Estimated by a model fitted to DFT

{"formula": "Hf0.5Zr0.5O2 in hafnia's polar orthorhombic form, with Hf and Zr in alternate (001) planes", "case": "Br on O's site next to C on Zr's site", "xc": "surrogate HSE06", "remark": "shallow levels aren't counted", "+4/+3 level relative to the VBM [eV]": 0.56}
{"formula": "4H-SiC", "case": "Ti on Si's site next to interstitial C", "xc": "ML-predicted HSE06", "remark": "shallow levels aren't counted", "transition level above valence band (-1/-2) [eV]": 2.74}
{"formula": "wurtzite AlN", "case": "Zn on Al's site next to Zr on Al's site", "xc": "surrogate HSE06", "remark": "shallow levels aren't counted", "ε(0/-1) − E_V [eV]": 5.08}
{"formula": "polar orthorhombic HfO2", "case": "P on the O site paired with Si in place of one Hf atom", "xc": "surrogate HSE06", "remark": "shallow levels aren't counted", "+3/+1 level relative to the VBM [eV]": 2.77}
{"formula": "wurtzite GaN", "case": "F_N-Be_i pair", "xc": "ML-predicted HSE06", "remark": "shallow levels aren't counted", "E(+2/0) − E_VBM [eV]": 2.94}
{"formula": "θ-Al2O3", "case": "nearest-neighbor pair of Hf in place of one Al atom and As in place of one Al atom", "xc": "ML-predicted HSE06", "remark": "shallow levels aren't counted", "location of ε(-1/-2) above the valence band edge [eV]": 6.23}